Rough figures, taken from calculations and perturbed at random

According to approximate hybrid DFT (HSE06), Hf<sub>Zr</sub>–N<sub>O</sub> in m-zirconium(IV) oxide has a transition level above valence band (+4/+2) of 1.02 eV. At the approximate hybrid DFT (HSE06) level, Sc<sub>Hf</sub>–Va<sub>O</sub> in hafnium(IV) oxide [Pca2<sub>1</sub>] shows a transition level above valence band (-1/-3) of 5.49 eV.